Formula  Symmetry  Case  Theory  Thermal diffusivity of the lattice [mm²/s]
orthorhombic La<sub>2</sub>Sm<sub>2</sub>K<sub>2</sub>TeO<sub>10</sub>  Cmc2<sub>1</sub>, no. 36  at 300 K  ML-r²SCAN  1.02
BaNi2S4  P21/m  at 300 K  ML-r²SCAN  2.54
monoclinic WCdMg<sub>2</sub>O<sub>6</sub>  P2<sub>1</sub>, no. 4  at 300 K  ML-r²SCAN  1.24
Ag2ScAlSe4  I-4  at 300 K  ML-r2SCAN+rVV10  0.322
tetragonal TiMg<sub>2</sub>SiAs<sub>4</sub>  I-4, no. 82  at 300 K  ML-r2SCAN+rVV10  8.2
ZnBiMo3O8  P4/nnc  at 300 K  ML-r2SCAN+U  1.70
Ni2YTaO6  R3  at 300 K  ML-r2SCAN+U  2.53
Cu2MnSnS4  Pmn21  at 300 K  ML-r²SCAN  3.29
Zn4Te3S  R3m  at 300 K  ML-r²SCAN  5.8
AgBi5S8  F-43m  at 300 K  ML-r²SCAN  0.48
monoclinic MnLaOsSbO<sub>6</sub>  Pc, no. 7  at 300 K  ML-r2SCAN+U  0.91
LiSrAlF6  P21/c  at 300 K  ML-r²SCAN  0.61
Ba2Zn2As2IrF5  Cc  at 300 K  ML-r²SCAN  0.87
Zn4TeS3  P-43m  at 300 K  ML-r2SCAN+rVV10  8.7
monoclinic CdCs<sub>4</sub>As<sub>14</sub>  P2<sub>1</sub>/c, no. 14  at 300 K  ML-r²SCAN  0.280
K2Zr2Ti2O9  P-1  at 300 K  ML-r²SCAN  1.20